{"compound": "glassy 58.2TiO2·27.7B2O3·14.2In2O3", "method": "ML-r²SCAN+rVV10", "remark": "a learned potential made the glass", "tensile modulus [GPa]": 90}
{"compound": "glassy 49Ta2O5·36Al2O3·15Y2O3", "method": "ML-r²SCAN+rVV10", "remark": "a learned potential made the glass", "tensile modulus [GPa]": 109}